Estimates for ideal, clean interfaces

ML-estimated r²SCAN+rVV10 run on Pm-3m PrMg(110)/I4/mcm Hf2Si(001) interface finished: ideal work of separation (W_sep) = 2.7 J m⁻²
ML-estimated r²SCAN+rVV10 run on R-3m TlErS2(0001) on Cmcm La3TaO7(110) finished: ideal work of separation (W_sep) = 0.6 J m⁻²